ML-r²SCAN predicts that Cu5Ga (P4/mmm) has a predicted E_g of 0.00 eV.

ML-r2SCAN+rVV10 with HSE06 band edges gives an anti-Ruddlesden-Popper Na4OI2 (001)/orthorhombic BaMgF4 (010) heterostructure a VBO (Na4OI2 relative to BaMgF4) of 4.84 eV.

ML-HSE predicts that LaTa3O9 (P42/n) has a predicted E_g of 4.41 eV.

ML-r2SCAN+rVV10 gives the TiVSe2(01-13) surface (P-3m1) (from the bulk band edges) an IP of 4.48 eV.